formula  space group  system  functional  isotopically pure lattice thermal conductivity [W/(m K)]
Zn4AlBP2N8  I4_1/a  300 K  ML-r²SCAN+rVV10  22.2
Be3Mg3Y4N8  C2/m  300 K  ML-DFT-r2SCAN  5.2
Co(FeO)2(SbO4)2·4H2O  P-1  300 K  ML-r²SCAN+U  5.8
CuC2N8·H2O  C2/c  300 K  ML-r²SCAN+U  3.2